# Surrogate-model predictions for real and hypothetical materials (not calculations)

ML-r²SCAN run on La₂YGa₂₀F (space group Immm, #71) finished: plasma frequency ω_p = 4.8 eV
ML-r²SCAN, from the Fermi surface run on Hf₃Sb₂As₂H₂ (space group Cmm2, #35) finished: ⟨ħω_p⟩ = 3.0 eV
ML-r²SCAN run on Ca6MgIn6Ga2Pt2 (space group P63/mmc) finished: plasma frequency ω_p = 2.9 eV
ML-r²SCAN run on Y2Pt3AgGa4 (space group P-4m2) finished: plasma frequency ω_p = 4.9 eV
ML-r²SCAN run on Y₁₃B₁₆Pd₂₁ (space group P6₃/mmc, #194) finished: plasma frequency ω_p = 2.1 eV
ML-r²SCAN run on LaMnCuGe₂ (space group P6₃/mcm, #193) finished: plasma frequency ω_p = 3.1 eV
ML-r²SCAN run on ordered Ti₂In₂.₅Ga₂.₅Cu₄ (space group Pmn2₁, #31) finished: plasma frequency ω_p = 2.5 eV
ML-r²SCAN, from the Fermi surface run on H₃Pd₄ (space group C2/m, #12) finished: ⟨ħω_p⟩ = 4.9 eV